Properties predicted by machine learning for real and hypothetical materials (not calculations).

ML-DFT-r2SCAN run on triclinic Ag3(AsSe4)2 (P-1, triclinic) finished: plasma frequency ω_p = 1.52 eV
ML-DFT-r2SCAN run on Ni2CuAl3 (P4/mmm) finished: plasma frequency ω_p = 6.60 eV
ML-DFT-r2SCAN run on orthorhombic CaMg2Ru6P6 (calcium magnesium ruthenium phosphide) (Immm, orthorhombic) finished: plasma frequency ω_p = 3.07 eV
ML-DFT-r2SCAN run on orthorhombic intermetallic Sr6Ga2Sn (Immm, orthorhombic) finished: plasma frequency ω_p = 1.67 eV
ML-DFT-r2SCAN run on orthorhombic HfMo2Ge6 (hafnium molybdenum germanide) (C222, orthorhombic) finished: plasma frequency ω_p = 2.16 eV
ML-DFT-r2SCAN run on La3Ga3Fe5Co2Pt3 (C2/m) finished: plasma frequency ω_p = 2.42 eV
ML-DFT-r2SCAN run on cubic Ta3Ti18FeNi3Bi9 (P23, cubic) finished: plasma frequency ω_p = 1.58 eV
ML-DFT-r2SCAN run on tetragonal Y5Ni2Si (yttrium nickel silicide) (I4/mcm, tetragonal) finished: plasma frequency ω_p = 2.08 eV
ML-DFT-r2SCAN run on tetragonal intermetallic Ti3SnPd2 (P4/mmm, tetragonal) finished: plasma frequency ω_p = 3.73 eV
ML-DFT-r2SCAN run on cubic Au7Sb (gold antimonide) (Fm-3m, cubic) finished: plasma frequency ω_p = 5.77 eV
ML-r2SCAN+rVV10 run on rhombohedral SrHfSb2 (strontium hafnium antimonide) (R-3m, rhombohedral) finished: plasma frequency ω_p = 2.27 eV
ML-DFT-r2SCAN run on tetragonal intermetallic Y2ScAu3 (P4/mmm, tetragonal) finished: plasma frequency ω_p = 5.22 eV
ML-DFT-r2SCAN run on orthorhombic intermetallic MgCuGaAl2 (Imm2, orthorhombic) finished: plasma frequency ω_p = 6.58 eV
ML-DFT-r2SCAN run on rhombohedral intermetallic Ca2Ti3Pt (R-3m, rhombohedral) finished: plasma frequency ω_p = 2.39 eV
ML-DFT-r2SCAN run on Sr3CaPd (Pm-3m) finished: plasma frequency ω_p = 2.98 eV
ML-DFT-r2SCAN run on HfZrAu4 (P4/mmm) finished: plasma frequency ω_p = 2.87 eV
ML-DFT-r2SCAN run on cubic IrGe2 (iridium germanide) (Fm-3m, cubic) finished: plasma frequency ω_p = 6.31 eV
ML-DFT-r2SCAN run on triclinic intermetallic CaHo2Cd (P-1, triclinic) finished: plasma frequency ω_p = 2.08 eV
ML-r2SCAN+rVV10 run on monoclinic La4SnBiS2 (lanthanum tin bismuth sulfide) (P2/m, monoclinic) finished: plasma frequency ω_p = 2.82 eV
ML-DFT-r2SCAN run on rhombohedral intermetallic Ca3Ag4BiAu6 (R-3m, rhombohedral) finished: plasma frequency ω_p = 4.03 eV
ML-DFT-r2SCAN run on rhombohedral intermetallic Tm3Mg19In5Sn4 (R3m, rhombohedral) finished: plasma frequency ω_p = 2.69 eV
ML-r2SCAN, from the Fermi surface run on hexagonal barium vanadium sulfide (P63/mmc, hexagonal) finished: mean free-carrier plasma frequency ω_pl = 1.53 eV
ML-DFT-r2SCAN run on triclinic intermetallic Ce2Rh2In (P-1, triclinic) finished: plasma frequency ω_p = 1.64 eV
ML-DFT-r2SCAN run on monoclinic Sc2CrB6W2 (Cm, monoclinic) finished: plasma frequency ω_p = 2.33 eV
ML-DFT-r2SCAN run on orthorhombic intermetallic Ti3Zn2Sn (Cmmm, orthorhombic) finished: plasma frequency ω_p = 3.43 eV
ML-r2SCAN+rVV10 run on rhombohedral PdTi3S6 (palladium titanium sulfide) (R-3, rhombohedral) finished: plasma frequency ω_p = 1.84 eV
ML-DFT-r2SCAN run on tetragonal CuInIrS (copper indium iridium sulfide) (P4mm, tetragonal) finished: plasma frequency ω_p = 3.92 eV
ML-DFT-r2SCAN run on triclinic Hf4ZnC2P (P1, triclinic) finished: plasma frequency ω_p = 2.86 eV
ML-DFT-r2SCAN run on rhombohedral ordered LaGa0.5Al3.5 (R32, rhombohedral) finished: plasma frequency ω_p = 3.70 eV
ML-r2SCAN, from the Fermi surface run on cubic intermetallic YRh7 (Fm-3m, cubic) finished: mean free-carrier plasma frequency ω_pl = 6.75 eV
ML-DFT-r2SCAN run on rhombohedral TiAl8C7 (titanium aluminum carbide) (R-3m, rhombohedral) finished: plasma frequency ω_p = 1.22 eV
ML-DFT-r2SCAN run on cubic intermetallic NpTm6 (Pm-3m, cubic) finished: plasma frequency ω_p = 2.37 eV